ML-r2SCAN + spin-orbit coupling predicts that CdC$_2$O$_2$As$_2$H$_6$I$_2$ in P$\bar{1}$, #2 has a valence spin splitting of 0.00 meV.